Surrogate-model predictions

cubic Fe(100)/orthorhombic YGe(111) by ML-r²SCAN+rVV10 => work of separation 3.27 J/m²
trigonal SrGeTeO6(0001)/hexagonal K3As(0001) by ML-r²SCAN+rVV10 => work of separation 1.33 J/m²
CsCl-type PrHg(100)/bcc W(110) by ML-r²SCAN+rVV10 => work of separation 3.21 J/m²
tetragonal CdSnAs2(100)/tetragonal TlSe(211) by ML-r²SCAN+rVV10 => work of separation 0.56 J/m²